Estimates from a network trained on simulations for materials that may not exist (not first-principles results)

When a-Ge–Te–S (31 at.% Ge, 37 at.% Te and 32 at.% S) is calculated with an ML model of a learned potential, the density is 4.20 g/cm³.
When TaRuPdNi (Pmmm) is calculated with ML-r2SCAN, the bulk modulus is 255 GPa.
When a film of LiTa3O8 (110) on Ga2Te5 (101) is calculated with ML-r2SCAN+rVV10 with HSE06 band edges, the valence offset (film less substrate) is -3.81 eV.
When Bi2MgRuS6 (P21/c) is calculated with ML-HSE06, the electronic permittivity is 11.3.
When Sr in Ag at 550 K is calculated with ML-r2SCAN, the free energy of segregation to grain boundaries is -0.92 eV.
We ran ML-r2SCAN+rVV10 with HSE06 band edges on Im-3m V(110) on P4/nmm AcOCl(001) (remark: this method failed a lab check) and found that its electron barrier is 1.36 eV.
We ran ML-r2SCAN+rVV10 on a-TiTaOx (Ti:Ta = 82:18) (remark: a learned potential made the glass) and found that its formation energy is -3.24 eV/atom.
When a neutral O vacancy in Na2CoO2 (Immm) (O-rich) is calculated with ML-r2SCAN, the defect formation energy is 4.64 eV.